- Ba2Au5Ge (space group Imm2): ML-r²SCAN density of states at the Fermi level 0.324 per eV per atom